# Learned estimates of DFT results for possibly hypothetical materials (not first-principles results)

triclinic BaSr3Si10O6N12 [P1] by ML-r2SCAN → shear modulus 69 GPa
(112)-oriented orthorhombic Sr3InAs3 surface [Cmce] by ML-r2SCAN → ionization potential 3.5 eV